Surrogate-model predictions

According to estimated r2SCAN+rVV10, an orthorhombic CoB(110)/trigonal Er2O2Se(01-11) stack (remark: this method failed a lab check: work of separation) has a work of separation of 1.66 J/m².
According to estimated r2SCAN+rVV10, a fluorite-type PrH2(111)/rhombohedral Sb(0001) stack has a work of separation of 0.71 J/m².
At the estimated r2SCAN+rVV10 level, a hexagonal LaCu2(10-11)/β-WP2(010) stack shows a work of separation of 2.24 J/m².
According to estimated r2SCAN+rVV10, the OsO2(101)/RuAl(110) interface (remark: this method has passed no lab check, and failed one on pairs that react) has a work of separation of 3.21 J/m².
According to estimated r2SCAN+rVV10, a hexagonal TiB2(0001)/CsCl-type YbIn(110) stack has a work of separation of 3.51 J/m².
According to estimated r2SCAN+rVV10, the NaTaO3(010)/Sr(001) interface (remark: this method failed a lab check: a work of adhesion's change between two substrates) has a work of separation of 0.96 J/m².
According to estimated r2SCAN+rVV10, a trigonal Ag2F(01-11)/cubic ScF3(110) stack (remark: this method failed a lab check: work of separation) has a work of separation of 0.54 J/m².
According to estimated r2SCAN+rVV10, a hexagonal Ru(10-10)/orthorhombic CsO(011) stack (remark: this method failed a lab check: work of separation) has a work of separation of 0.75 J/m².